formula	space group	case	theory	remark	result
CH4O2N2	#19	H vacancy	ML-r2SCAN with HSE06 band edges	further charges may be stable	(1+/0) defect level above the top of the valence band 1.14 eV
Ti3Re2Cd	#123	(001) surface plane	an ML model of the study of adsorption in HSE06 (starting from r2SCAN+rVV10's structures)	-	HSE06-calculated oxygen adsorption energy ΔE_O -2.50 eV
cubic potassium hexafluoroantimonate	-	(110) surface plane	ML-r²SCAN	-	ionisation energy 10.02 eV
NaAgSn2Cl6	#146	-	ML-r2SCAN+rVV10	-	formation energy -1.26 eV atom⁻¹
amorphous ZnTeGaOx (Zn:Te:Ga = 68:18:14)	-	-	ML-r²SCAN	a learned potential made the glass	static dielectric constant ε0 13.7
Y8GeTe4S3	#166	(10-11) surface plane	ML-r²SCAN	-	vacuum work function 3.34 eV
CrNb4V2SiO20	#3	-	ML-r²SCAN	-	predicted band gap 1.82 eV
HgF2 (110) on top of Y4C5 (010), fit 3	-	-	ML-r2SCAN+rVV10	this method failed a lab check	interfacial work of separation 4.33 J/m2